Task: estimate the ML-r2SCAN with HSE06's shift result for non-crystalline Pb$_{25}$Te$_{75}$ (remark: a learned potential made the glass; this method failed a lab check).
Answer: estimated E$_g$ (Tauc) 0.6 eV

Q: What does ML-r2SCAN with HSE06's shift give for non-crystalline 60.2ZrO$_2$·12.7Ta$_2$O$_5$·19.3HfO$_2$·7.8Sc$_2$O$_3$ (remark: a learned potential made the glass; this method failed a lab check)?
A: The estimated E$_g$ (Tauc) is 4.9 eV.

Q: What does ML-r2SCAN with HSE06's shift give for non-crystalline Hf$_{0.83}$Bi$_{0.1}$Si$_{0.07}$O$_{0.78}$N$_{0.78}$ (remark: a learned potential made the glass; this method failed a lab check)?
A: The estimated E$_g$ (Tauc) is 3.1 eV.

Q: What does ML-r2SCAN with HSE06's shift give for amorphous Ge35Se52B13 (remark: a learned potential made the glass; this method failed a lab check)?
A: The estimated E$_g$ (Tauc) is 1.3 eV.

Q: What does ML-r2SCAN with HSE06's shift give for non-crystalline 32ZrO$_2$·30SiO$_2$·24HfO$_2$·14TiO$_2$ (remark: a learned potential made the glass; this method failed a lab check)?
A: The estimated E$_g$ (Tauc) is 4.5 eV.

Q: What does ML-r2SCAN with HSE06's shift give for non-crystalline 78.7HfO$_2$·9.3Nb$_2$O$_5$·12TiO$_2$ (remark: a learned potential made the glass; this method failed a lab check)?
A: The estimated E$_g$ (Tauc) is 4.3 eV.

Task: estimate the ML-r2SCAN with HSE06's shift result for non-crystalline 37P$_2$O$_5$·53.4BaO·9.6CaO (remark: a learned potential made the glass; this method failed a lab check).
Answer: estimated E$_g$ (Tauc) 6.5 eV

Q: What does ML-r2SCAN with HSE06's shift give for amorphous Ge38Sn37Y25 oxide (remark: a learned potential made the glass; this method failed a lab check)?
A: The estimated E$_g$ (Tauc) is 3.5 eV.

Task: estimate the ML-r2SCAN with HSE06's shift result for amorphous In64Si36 oxide (remark: a learned potential made the glass; this method failed a lab check).
Answer: estimated E$_g$ (Tauc) 3.1 eV

Q: What does ML-r2SCAN with HSE06's shift give for non-crystalline 48.1Al$_2$O$_3$·41.5HfO$_2$·10.4SiO$_2$ (remark: a learned potential made the glass; this method failed a lab check)?
A: The estimated E$_g$ (Tauc) is 5.9 eV.

Q: What does ML-r2SCAN with HSE06's shift give for non-crystalline 77.3SiO$_2$·12.9Na$_2$O·9.8Al$_2$O$_3$ (remark: a learned potential made the glass; this method failed a lab check)?
A: The estimated E$_g$ (Tauc) is 6.5 eV.

Task: estimate the ML-r2SCAN with HSE06's shift result for non-crystalline Si$_{0.66}$P$_{0.34}$O$_{0.611}$N$_{1.04}$ (remark: a learned potential made the glass; this method failed a lab check).
Answer: estimated E$_g$ (Tauc) 5.0 eV

Task: estimate the ML-r2SCAN with HSE06's shift result for non-crystalline Zr$_{20}$Te$_{70}$S$_{10}$ (remark: a learned potential made the glass; this method failed a lab check).
Answer: estimated E$_g$ (Tauc) 0.8 eV

Task: estimate the ML-r2SCAN with HSE06's shift result for non-crystalline 36.6Nb$_2$O$_5$·62.1TiO$_2$·1.4In$_2$O$_3$ (remark: a learned potential made the glass; this method failed a lab check).
Answer: estimated E$_g$ (Tauc) 4.1 eV

Task: estimate the ML-r2SCAN with HSE06's shift result for amorphous Ge35As19Te46 (remark: a learned potential made the glass; this method failed a lab check).
Answer: estimated E$_g$ (Tauc) 0.5 eV

Task: estimate the ML-r2SCAN with HSE06's shift result for non-crystalline Ga$_{33}$As$_{67}$ (remark: a learned potential made the glass; this method failed a lab check).
Answer: estimated E$_g$ (Tauc) 1.1 eV

Q: What does ML-r2SCAN with HSE06's shift give for non-crystalline Sn$_7$Te$_6$Se$_4$S$_{83}$ (remark: a learned potential made the glass; this method failed a lab check)?
A: The estimated E$_g$ (Tauc) is 1.6 eV.

Task: estimate the ML-r2SCAN with HSE06's shift result for non-crystalline Hf$_{0.47}$Zr$_{0.39}$Al$_{0.14}$O$_{1.526}$N$_{0.269}$ (remark: a learned potential made the glass; this method failed a lab check).
Answer: estimated E$_g$ (Tauc) 4.0 eV

Q: What does ML-r2SCAN with HSE06's shift give for amorphous Ni51Ge26La23 oxide (remark: a learned potential made the glass; this method failed a lab check)?
A: The estimated E$_g$ (Tauc) is 4.5 eV.

Q: What does ML-r2SCAN with HSE06's shift give for non-crystalline 85Nb$_2$O$_5$·15B$_2$O$_3$ (remark: a learned potential made the glass; this method failed a lab check)?
A: The estimated E$_g$ (Tauc) is 4.2 eV.

Task: estimate the ML-r2SCAN with HSE06's shift result for amorphous Zn76Y24 oxide (remark: a learned potential made the glass; this method failed a lab check).
Answer: estimated E$_g$ (Tauc) 2.8 eV

Q: What does ML-r2SCAN with HSE06's shift give for non-crystalline Al$_{44}$Ga$_{12}$Se$_{44}$ (remark: a learned potential made the glass; this method failed a lab check)?
A: The estimated E$_g$ (Tauc) is 2.1 eV.

Q: What does ML-r2SCAN with HSE06's shift give for non-crystalline Ge$_{17}$As$_{62}$Sb$_{21}$ (remark: a learned potential made the glass; this method failed a lab check)?
A: The estimated E$_g$ (Tauc) is 0.5 eV.

Q: What does ML-r2SCAN with HSE06's shift give for non-crystalline 67TiO$_2$·13.6P$_2$O$_5$·19.3PbO (remark: a learned potential made the glass; this method failed a lab check)?
A: The estimated E$_g$ (Tauc) is 4.0 eV.

Q: What does ML-r2SCAN with HSE06's shift give for non-crystalline 61TeO$_2$·39TiO$_2$ (remark: a learned potential made the glass; this method failed a lab check)?
A: The estimated E$_g$ (Tauc) is 3.6 eV.

Task: estimate the ML-r2SCAN with HSE06's shift result for a-Ga$_{41}$In$_{25}$Ge$_{34}$ (remark: a learned potential made the glass; this method failed a lab check).
Answer: estimated E$_g$ (Tauc) 0.5 eV

Q: What does ML-r2SCAN with HSE06's shift give for amorphous Si39K34Na27 oxide (remark: a learned potential made the glass; this method failed a lab check)?
A: The estimated E$_g$ (Tauc) is 4.9 eV.

Q: What does ML-r2SCAN with HSE06's shift give for non-crystalline 49SiO$_2$·33SnO$_2$·18ZnO (remark: a learned potential made the glass; this method failed a lab check)?
A: The estimated E$_g$ (Tauc) is 3.6 eV.

Task: estimate the ML-r2SCAN with HSE06's shift result for non-crystalline 68TiO$_2$·32MgO (remark: a learned potential made the glass; this method failed a lab check).
Answer: estimated E$_g$ (Tauc) 4.2 eV

Task: estimate the ML-r2SCAN with HSE06's shift result for amorphous Zr45Hf35Al20 oxide (remark: a learned potential made the glass; this method failed a lab check).
Answer: estimated E$_g$ (Tauc) 5.3 eV

Task: estimate the ML-r2SCAN with HSE06's shift result for non-crystalline 30.7Ta$_2$O$_5$·47.1TiO$_2$·22.2GeO$_2$ (remark: a learned potential made the glass; this method failed a lab check).
Answer: estimated E$_g$ (Tauc) 4.4 eV

Task: estimate the ML-r2SCAN with HSE06's shift result for non-crystalline Te$_{41}$Se$_{59}$ (remark: a learned potential made the glass; this method failed a lab check).
Answer: estimated E$_g$ (Tauc) 0.8 eV